formula & symmetry & method & remark & result \\
\hline
Al0.6875Ga0.3125As0.75P0.25/InAlP (In fraction 0.5625) (substrate: GaAs(001)) & - & ML-HSE06+SOC & this method failed a lab check & E_v(Al0.6875Ga0.3125As0.75P0.25) - E_v(In0.5625Al0.4375P) 0.2 eV \\
Mg3Hg3Te4Se2 & R3m & ML-r²SCAN & - & mean κ_lat at 300 K with no phonon–isotope scattering (r2SCAN phonon BTE) 1.0 W/(m·K) \\